Approximate values: calculated results with some random noise added.

The table lists the approximate r2SCAN upper bound on the 3D migration barrier for Ar_i migration in θ-Al2O3 (charge state 0) as 3.15 eV.
Density functional theory with approximate r2SCAN puts the upper bound on the 3D migration barrier for Al_i migration in rhombohedral LiTaO3 (charge state +3) at 2.47 eV.
The table lists the approximate r2SCAN upper bound on the 3D migration barrier for S migration by the interstitial mechanism in ZnO (P63mc, wurtzite, charge +2) as about 0.82 eV.
For the upper bound on the 3D migration barrier of Ag_i migration in rhombohedral LiTaO3 (charge state +2, unpaired electrons: 1), approximate r2SCAN yields about 2.67 eV.
Note on Au_i migration in θ-Al2O3 (charge state +1): upper bound on the 3D migration barrier with approximate r2SCAN is 3.15 eV.
